Estimates, from a fitted model

ML-estimated fundamental band gap [electron-volts]
MnHg3S2I4, 2.17
CaSi2H6O8, 7.21
SiC0.9O0.1 (P6_3mc, hexagonal), 3.11
iridium aluminum sulfide (Ir6Al32S21), 1.83
potassium tantalum niobium sulfide (K6Ta2Nb2S22), 1.94
DySbO4 (C2/c, monoclinic), 4.31
Cs3TaCd3Ga6S16, 3.08
Ge2.7Si0.3Bi3O10.5, 3.80
Ba3AlP2.95As0.05, 1.19
Al0.01Cd0.95Sb0.05Te0.99, 1.41
CdHClO4, 5.80
zinc indium silver selenide (ZnInAgSe3) (F-43m, cubic), 1.64
K2TeI5.75Gd0.25, 1.50
MnO2S, 3.69
Ba2InTaO5.7S0.3, 3.71
C2N3Li, 5.27
cesium cobalt copper chloride (Cs2Co0.8Cu0.2Cl4) (Pnma, orthorhombic), 3.11
cesium silver telluride (CsAg3Te2), 0.87
Rb7Sn6Pt2Br23, 2.03
LaMg3P3, 1.12
Sc3Nb2P3PdS18, 1.60
Ba2ZnH6, 3.49
Rb1.87N0.13F0.48TeCl6, 2.48
NaEu2H3Se2O9, 3.16
TeAs2N4O14, 3.50
Cs2SnBr2.93Cl3.07, 3.54
Al2Ag1.85Cu0.15Bi2S3Cl8, 2.01
AlGa0.9B0.1N2, 4.57
CaO13TcV4, 1.35
Ag1.99S0.9Se0.1 (P2_1/c, monoclinic), 1.01
Cd3As1.84Sb0.16, 0.18
erbium hafnium oxide (Er2Hf2O7), 5.02